Estimated by a model fitted to DFT

| compound | theory | remark | work of separation [J/m²] |
|---|---|---|---|
| hexagonal NbN(10-12)/InSe(0001) (P-6m2) interface | estimated r²SCAN+rVV10 | this method failed a lab check: work of separation | 2 |
| TmIn3(110)/AuZn(100) interface | estimated r²SCAN+rVV10 | - | 2.3 |
| Fm-3m ThN(111) on P-3m1 La2O2Se(0001) | estimated r²SCAN+rVV10 | this method failed a lab check: work of separation | 1.3 |
| C2/c BiO2(111) on R-3m RbTmO2(10-14) | estimated r²SCAN+rVV10 | - | 1.3 |
| V(110)/bcc W(100) interface | estimated r²SCAN+rVV10 | - | 5.5 |
| Sc2Si2O7(010)/ZnF2(110) interface | estimated r²SCAN+rVV10 | - | 1 |
| P6222 NbGe2(0001) on F-43m GaSb(100) | estimated r²SCAN+rVV10 | this method failed a lab check: work of separation | 1.6 |
| Pm-3m TmTl(110) on Cmcm CaAg(001) | estimated r²SCAN+rVV10 | - | 1.6 |
| Au(111)/Gd3BiO3(001) interface | estimated r²SCAN+rVV10 | this method failed a lab check: work of separation | 1.2 |
| ScAl3(100)/CrN(100) interface | estimated r²SCAN+rVV10 | this method failed a lab check: work of separation | 2.5 |
| PtTe2(0001)/CaAgAs(0001) interface | estimated r²SCAN+rVV10 | this method failed a lab check: work of separation | 0.7 |
| V3B2(201)/Ta(110) interface | estimated r²SCAN+rVV10 | - | 5.6 |
| Bi2S3(100)/YPtSb(110) interface | estimated r²SCAN+rVV10 | - | 1 |
| TiGe2(010)/AlSb(110) interface | estimated r²SCAN+rVV10 | this method failed a lab check: work of separation | 1.1 |
| Pt(111)/β-NaFeO2-structured LiGaO2(010) stack | estimated r²SCAN+rVV10 | this method failed a lab check: a work of adhesion's change between two substrates | 1.4 |
| HoRh(100)/K(100) interface | estimated r²SCAN+rVV10 | - | 1.2 |